# Predictions of a model fitted to DFT for possibly hypothetical materials (not simulated directly)

compound	symmetry	theory	remark	result
Sr₈Sn₅P₁₂	Pbcm, no. 57	ML-r²SCAN shifted to the HSE06 gap	-	direct optical absorption onset E_onset at 10 μm⁻¹ 2.22 eV
amorphous Zr39Fe40Nb21	-	ML-DFT-r2SCAN	a learned potential made the glass	mean number of nearest neighbours 12.4
RbSmS₂ (101̄4) on AlInP₂ (100) [zincblende (110)]	-	ML-r²SCAN+rVV10	-	shortest interfacial contact distance 2.34 Å
V4SiCo5	P4/mmm	ML-DFT-r2SCAN	-	longitudinal sound velocity vL 6.90 km s⁻¹